Approximate values from a learned model (not first-principles results).

β-Ga2O3/β-Ga0.5Al1.5O3, coherently strained to (010)-oriented β-Al0.25In0.25Ga1.5O3 by an ML model of a dielectric-dependent hybrid with spin–orbit coupling (remark: this method failed a lab check) -> ΔE_v (β-Ga2O3 relative to β-Al1.5Ga0.5O3) 0.15 eV
NiV2S6 (No. 12) by ML-r2SCAN+rVV10 -> shear modulus μ 24.3 GPa
W3Si (101) surface (No. 121) by ML-r2SCAN -> E_vac − E_F 4.58 eV
Ba7CdAl16O32 (No. 1), point defect V_Cd by ML-r2SCAN with HSE06 band edges (remark: further charges may be stable) -> (1+/0) charge transition level above the VBM 0.87 eV
ordered Mg0.2Zn0.8S (No. 160) by ML-r2SCAN+rVV10 -> shear modulus μ 30.9 GPa
ScP/SiGe (001) stack by ML-r2SCAN with HSE06 band edges (remark: this method failed a lab check) -> E_c − E_F at the interface 0.45 eV
K2CoGeO4 (010) surface (No. 7), from the bulk band edges by ML-r2SCAN+U -> ionization energy 4.01 eV
GaSb0.5As0.5/Al0.5625In0.4375As, coherently strained to (001)-oriented InAs0.6875Sb0.3125 by ML-HSE06 with spin–orbit coupling (remark: this method failed a lab check) -> ΔE_c (In0.4375Al0.5625As relative to GaAs0.5Sb0.5) 0.28 eV